Within ML-DFT-r2SCAN, the (101) surface of MgTa2O6 [P42/mnm] is found to have a surface energy γ of 1.3 J/m^2.
N_{Se} in monoclinic Ge2SeS [P21/m] was studied in ML-r2SCAN+rVV10 with HSE06 band edges (remark: further charges may be stable), where its transition level ε(0/-1) measured from the VBM equals 0.2 eV.
rhombohedral MgLaHfN3 [R3m] was studied in ML-DFT-r2SCAN, where its G equals 84 GPa.
Within ML-r2SCAN+rVV10, rhombohedral AuSb3S6 [R-3m] is found to have a G of 15 GPa.
amorphous AsTeSe (atomic ratio As:Te:Se = 56:5:39) was studied in ML-r2SCAN with HSE06's shift (remark: a learned potential made the glass; this method failed a lab check), where its predicted Tauc band gap equals 1.2 eV.
Within an ML model of the study of a defect (r2SCAN+rVV10, against HSE06's band edges), H_{i} in cubic MgHg3Se4 [P-43m] (remark: further charges may be stable) is found to have a defect formation energy for a midgap Fermi level, minimized over the allowed atomic chemical potentials of 0.8 eV.
a molybdenum (110) coating on tungsten trioxide (−101) (monoclinic tungsten trioxide type) was studied in ML-r2SCAN+rVV10 (remark: this method failed a lab check), where its interface separation energy equals 1.7 J/m^2.
In_{Cd} in tetragonal CdZn4O5 [I-4m2] was studied in ML-r2SCAN with HSE06 band edges (remark: further charges may be stable), where its transition level ε(+1/0) measured from the VBM equals 1.9 eV.
Within an ML model of an optimally tuned hybrid with spin-orbit coupling, Mg2Al2Po2Se3 [P-3m1] is found to have a predicted E_gap of 1.8 eV.
a tetragonal TmTiSi(103) slab [P4/nmm] was studied in ML-DFT-r2SCAN, where its workfunction equals 3.7 eV.
Within ML-r2SCAN with HSE06 band edges, VGe2 on GaAs(001) (remark: this method failed a lab check) is found to have an n-SBH of 0.7 eV.
Mg vacancy (V_{Mg}) diffusion in monoclinic Mg3(BO3)(PO4) [Cm] (ion charge: 2, path: the easiest) was studied in ML-r2SCAN on a learned potential's paths, where its migration energy barrier equals 1.1 eV.